Q: What does ML-r2SCAN+rVV10 with HSE06 band edges give for the MoSi₂(110) [I4/mmm]/AlGaN₂(010) [Pmc2₁] [wurtzite (10-10)] interface, fit 4 (remark: this method failed a lab check)?
A: The n-SBH is 1.80 eV.